1. Sn2GaBr5 (No. 63): ML-r2SCAN meta-GGA cohesive energy 2.74 eV per atom